Estimated by a model fitted to DFT

When W_i^+3 in ZrO2 (monoclinic) is calculated with ML-r2SCAN, the rate-limiting migration barrier is 2.65 eV.
When Te_i in charge state +2 in hafnon, HfSiO4 is calculated with ML-r2SCAN, the migration barrier is 1.05 eV.
When P interstitial with charge +3 in ZnTe (F-43m) (zinc-blende) is calculated with ML-HSE06, the rate-limiting migration barrier is 1.03 eV.
We ran ML-estimated r2SCAN on interstitially diffusing Mo [+3] in GeO2 (rutile) and found that its energy barrier for diffusion (excluding formation) is 2.18 eV.